Estimated by a model fitted to DFT

With ML-estimated r2SCAN+rVV10, we obtain for a P6/mmm LaGa$_{2}$(10$\bar{1}$2)/I$\bar{4}$2d CuAlTe$_{2}$(001) stack (remark: this method failed a lab check: work of separation) a work of separation of 1.62 J/m^2.
Calculations on a Cmcm KCuO$_{2}$(010)/P4/nmm NdSF(001) stack with ML-estimated r2SCAN+rVV10 yield a work of separation of 0.24 J/m^2.
With ML-estimated r2SCAN+rVV10, we obtain for Pmmn CuTe(001) on I-42d AgAlS2(110) (remark: this method failed a lab check: work of separation) a work of separation of 0.22 J/m^2.
Calculations on a P$\bar{6}$2m TaN(10$\bar{1}$0)/R$\bar{3}$m RbSmSe$_{2}$(10$\bar{1}$4) stack with ML-estimated r2SCAN+rVV10 (remark: this method failed a lab check: work of separation) yield a work of separation of 1.72 J/m^2.
Calculations on a P6/mmm SrPd$_{5}$(10$\bar{1}$0)/Fm$\bar{3}$m NaCl(100) stack with ML-estimated r2SCAN+rVV10 (remark: this method failed a lab check: work of separation) yield a work of separation of 0.47 J/m^2.
Calculations on an I4/mmm In(001)/Pm$\bar{3}$m HfIr$_{3}$(100) stack with ML-estimated r2SCAN+rVV10 yield a work of separation of 3.6 J/m^2.
With ML-estimated r2SCAN+rVV10, we obtain for an Im$\bar{3}$m Fe(100)/Fdd2 PtF$_{4}$(100) stack (remark: this method failed a lab check: work of separation) a work of separation of 2.44 J/m^2.
With ML-estimated r2SCAN+rVV10, we obtain for a P6$_{3}$/mmc Zr(0001)/Pnma CaZrO$_{3}$(100) stack (remark: this method failed a lab check: work of separation) a work of separation of 2.27 J/m^2.
With ML-estimated r2SCAN+rVV10, we obtain for a P4$_{1}$32 Ta$_{3}$Al$_{2}$C(100)/Fm$\bar{3}$m NaF(100) stack (remark: this method failed a lab check: work of separation) a work of separation of 0.98 J/m^2.
With ML-estimated r2SCAN+rVV10, we obtain for an Im$\bar{3}$m Na(110)/P4$_{2}$/mnm NiF$_{2}$(100) stack (remark: this method failed a lab check: work of separation) a work of separation of 0.64 J/m^2.
With ML-estimated r2SCAN+rVV10, we obtain for a R$\bar{3}$ SbI$_{3}$(10$\bar{1}$1)/Ibam Ba$_{2}$ZnSb$_{2}$(010) stack a work of separation of 0.48 J/m^2.
Calculations on an Im$\bar{3}$m Mo(110)/P6$_{3}$/mmc Ru(10$\bar{1}$1) stack with ML-estimated r2SCAN+rVV10 yield a work of separation of 6.07 J/m^2.
Calculations on a Zn(0001) coating on HfC(110) with ML-estimated r2SCAN+rVV10 (remark: this method has passed no lab check, and failed one on pairs that react) yield a work of separation of 3.09 J/m^2.
Calculations on a P$\bar{3}$m1 MgBr$_{2}$(0001)/I4/mmm Bi$_{2}$O$_{2}$Te(112) stack with ML-estimated r2SCAN+rVV10 yield a work of separation of 0.23 J/m^2.
With ML-estimated r2SCAN+rVV10, we obtain for a Pm$\bar{3}$m BaMoO$_{3}$(100)/P4/nmm BaZrN$_{2}$(001) stack (remark: this method failed a lab check: work of separation) a work of separation of 3.42 J/m^2.
Calculations on Al(001) on Y2O3(110) (bixbyite structure) with ML-estimated r2SCAN+rVV10 (remark: this method failed a lab check: a work of adhesion's change between two substrates) yield a work of separation of 1.27 J/m^2.
With ML-estimated r2SCAN+rVV10, we obtain for P-6m2 TaN(10-10) on Fd-3m ZnAl2O4(100) (remark: this method failed a lab check: work of separation) a work of separation of 1.65 J/m^2.
With ML-estimated r2SCAN+rVV10, we obtain for Fm-3m ZrC(100) on Fm-3m MgO(100) (remark: this method failed a lab check: work of separation) a work of separation of 0.66 J/m^2.
With ML-estimated r2SCAN+rVV10, we obtain for an I4/mmm In(110)/Fd$\bar{3}$m HfMo$_{2}$(100) stack a work of separation of 3.24 J/m^2.
With ML-estimated r2SCAN+rVV10, we obtain for R-3m Ti5Al2C3(0001) on Fm-3m Al(100) a work of separation of 3.91 J/m^2.
Calculations on an Im$\bar{3}$m W(100)/P6$_{3}$cm GdInO$_{3}$(10$\bar{1}$0) stack with ML-estimated r2SCAN+rVV10 (remark: this method failed a lab check: work of separation) yield a work of separation of 3.1 J/m^2.
With ML-estimated r2SCAN+rVV10, we obtain for a Fm$\bar{3}$m HfC(100)/Fm$\bar{3}$m KF(100) stack (remark: this method failed a lab check: work of separation) a work of separation of 0.38 J/m^2.
Calculations on P21/m TaSe3(001) on Pm-3m NbRh3(111) with ML-estimated r2SCAN+rVV10 yield a work of separation of 2.19 J/m^2.
Calculations on a Pm$\bar{3}$m TbHg(100)/C2/m NbAs$_{2}$(001) stack with ML-estimated r2SCAN+rVV10 yield a work of separation of 3.47 J/m^2.
Calculations on P42/mnm V8N(100) on Im-3m Na(100) with ML-estimated r2SCAN+rVV10 yield a work of separation of 1.37 J/m^2.
Calculations on a Fm$\bar{3}$m AgBr(100)/Pm$\bar{3}$m BaZrO$_{3}$(110) stack with ML-estimated r2SCAN+rVV10 yield a work of separation of 0.67 J/m^2.
Calculations on a Cr(110) coating on Mo-terminated Mo$_{3}$Si(001) with ML-estimated r2SCAN+rVV10 (remark: this method has passed no lab check, and failed one on pairs that react) yield a work of separation of 4.01 J/m^2.
Calculations on an Ir(111) coating on Mg-terminated KMgF$_{3}$(001) with ML-estimated r2SCAN+rVV10 (remark: this method failed a lab check: a work of adhesion's change between two substrates) yield a work of separation of 0.57 J/m^2.
With ML-estimated r2SCAN+rVV10, we obtain for Pnma AlO2H(100) on Fm-3m NaCl(100) a work of separation of 0.34 J/m^2.
With ML-estimated r2SCAN+rVV10, we obtain for Pm-3m CoAl(100) on P63/mmc PtSn(10-11) a work of separation of 3.79 J/m^2.
Calculations on R-3 MgTiO3(0001) on P63/mmc MgMoN2(0001) with ML-estimated r2SCAN+rVV10 yield a work of separation of 3.05 J/m^2.
With ML-estimated r2SCAN+rVV10, we obtain for a Cmcm SrSn(111)/P4$_{2}$/mmc PtS(110) stack (remark: this method failed a lab check: work of separation) a work of separation of 2.17 J/m^2.